Formula; Space group; Theory; Elastic constant (C33) [GPa]
Sr2Se3; I41md; ML-r2SCAN+rVV10; 75
Al₃RuZr₂; No. 194; ML-r²SCAN; 275
TaTlOBr₄; No. 5; ML-r2SCAN+rVV10 and r2SCAN; 60
Mg₃ZnNi₄; No. 123; ML-r²SCAN; 147